Machine-learning estimates, not calculations

ferroelectric orthorhombic zirconia(100) with a cubic yttrium dititanate (100) overlayer by surrogate r²SCAN+rVV10 → work per unit area to separate the interface into two free surfaces 2.2 J/m^2
R-3m HgIn(10-14) on I4/mcm Ir3Si(110) by surrogate r²SCAN+rVV10 → work per unit area to separate the interface into two free surfaces 3 J/m^2
I-42m Cu2ZnSiTe4(001) on Pnma SrSnO3(010) by surrogate r²SCAN+rVV10 → work per unit area to separate the interface into two free surfaces 0.9 J/m^2
monoclinic tantalum oxynitride (100) with a γ′-Cu₃Al(001) overlayer by surrogate r²SCAN+rVV10 (remark: this method failed a lab check: work of separation) → work per unit area to separate the interface into two free surfaces 1.4 J/m^2
Fm-3m ThSe(100) on Fm-3m PbTe(100) by surrogate r²SCAN+rVV10 (remark: this method failed a lab check: work of separation) → work per unit area to separate the interface into two free surfaces 0.9 J/m^2
orthorhombic ScAlN₂(100) [wurtzite (11-20)] with a hexagonal titanium(0001) overlayer by surrogate r²SCAN+rVV10 (remark: this method failed a lab check: work of separation) → work per unit area to separate the interface into two free surfaces 3.8 J/m^2
I4/mmm Pt2Si(100) on Im-3m V(110) by surrogate r²SCAN+rVV10 → work per unit area to separate the interface into two free surfaces 4.8 J/m^2
cubic ScNiBi(110) with a hexagonal hafnium diboride (101̄1) overlayer by surrogate r²SCAN+rVV10 (remark: this method failed a lab check: work of separation) → work per unit area to separate the interface into two free surfaces 2.6 J/m^2
cubic barium selenide (100) with a cubic lithium antimonide (100) overlayer by surrogate r²SCAN+rVV10 → work per unit area to separate the interface into two free surfaces 0.8 J/m^2
cubic TbHg(111) with a trigonal hafnium ditelluride (0001) overlayer by surrogate r²SCAN+rVV10 → work per unit area to separate the interface into two free surfaces 1.5 J/m^2
rhombohedral SrZrN₂(101̄4) with a cubic Li₂AgSb(110) overlayer by surrogate r²SCAN+rVV10 → work per unit area to separate the interface into two free surfaces 0.8 J/m^2
Be(0001) on Sc-ended ScB2(0001) (aluminium diboride structure) by surrogate r²SCAN+rVV10 (remark: this method has passed no lab check, and failed one on pairs that react) → reversible work per unit area to separate the interface into two free surfaces 3.2 J/m^2
anti-ThCr2Si2-type La₂BiO₂(101) with a cubic iron(100) overlayer by surrogate r²SCAN+rVV10 → work per unit area to separate the interface into two free surfaces 1.6 J/m^2
cubic magnesium aluminate (100) with a cubic lanthanum monosulfide (100) overlayer by surrogate r²SCAN+rVV10 (remark: this method failed a lab check: work of separation) → work per unit area to separate the interface into two free surfaces 2 J/m^2
orthorhombic nickel monosilicide (011) with a fcc platinum(111) overlayer by surrogate r²SCAN+rVV10 → work per unit area to separate the interface into two free surfaces 4.1 J/m^2
tetragonal Hf₃Ge(100) with a tetragonal MnGa(001) overlayer by surrogate r²SCAN+rVV10 → work per unit area to separate the interface into two free surfaces 3.6 J/m^2
C2/m Sr2Ru3O10(10-1) on P-6m2 WC(10-10) by surrogate r²SCAN+rVV10 → work per unit area to separate the interface into two free surfaces 2.3 J/m^2
orthorhombic dimolybdenum carbide (010) with a hexagonal Nb₃S₄(101̄0) overlayer by surrogate r²SCAN+rVV10 → work per unit area to separate the interface into two free surfaces 2.5 J/m^2
I4/mmm Y2BiO2(101) on Pa-3 MgTe2(110) by surrogate r²SCAN+rVV10 (remark: this method failed a lab check: work of separation) → work per unit area to separate the interface into two free surfaces 1.7 J/m^2
Pnma FeB(001) on Fm-3m LiF(100) by surrogate r²SCAN+rVV10 (remark: this method failed a lab check: work of separation) → work per unit area to separate the interface into two free surfaces 0.6 J/m^2
trigonal cadmium metaarsenate (101̄1) with a Pu2C3-type yttrium sesquicarbide (110) overlayer by surrogate r²SCAN+rVV10 (remark: this method failed a lab check: work of separation) → work per unit area to separate the interface into two free surfaces 3.8 J/m^2
trigonal calcium magnesium nitride (0001) with a fcc platinum(111) overlayer by surrogate r²SCAN+rVV10 (remark: this method failed a lab check: work of separation) → work per unit area to separate the interface into two free surfaces 2 J/m^2
cubic Mg₃NF₃(100) with a cubic indium arsenide (110) overlayer by surrogate r²SCAN+rVV10 → work per unit area to separate the interface into two free surfaces 0.5 J/m^2
monoclinic hafnium tritelluride (001) with a rhombohedral nickel subsulfide (101̄1) overlayer by surrogate r²SCAN+rVV10 → work per unit area to separate the interface into two free surfaces 0.7 J/m^2
Cmcm HfTe5(010) on Cmcm ZrGe2(010) by surrogate r²SCAN+rVV10 → work per unit area to separate the interface into two free surfaces 1 J/m^2
cubic HfW₂(110) with a trigonal tantalum hemicarbide (011̄1) overlayer by surrogate r²SCAN+rVV10 → work per unit area to separate the interface into two free surfaces 4.4 J/m^2
α-Li₃N(101̄0) with a cubic ceria(111) overlayer by surrogate r²SCAN+rVV10 → work per unit area to separate the interface into two free surfaces 0.9 J/m^2
rhombohedral bismuth telluride (0001) with an antiperovskite Na₃OCl(100) overlayer by surrogate r²SCAN+rVV10 → work per unit area to separate the interface into two free surfaces 0.4 J/m^2
rhombohedral MgPSe₃(0001) with a monoclinic Ag₂SiS₃(101̄) overlayer by surrogate r²SCAN+rVV10 → work per unit area to separate the interface into two free surfaces 0.2 J/m^2
tetragonal tantalum phosphide (103) with a fcc gold(111) overlayer by surrogate r²SCAN+rVV10 → work per unit area to separate the interface into two free surfaces 2 J/m^2
I41md NbP(101) on Pnma GeSe(100) by surrogate r²SCAN+rVV10 (remark: this method failed a lab check: work of separation) → work per unit area to separate the interface into two free surfaces 1.3 J/m^2
cubic boron phosphide (111)B with a hexagonal InGaO₃(0001) overlayer by surrogate r²SCAN+rVV10 → work per unit area to separate the interface into two free surfaces 1.8 J/m^2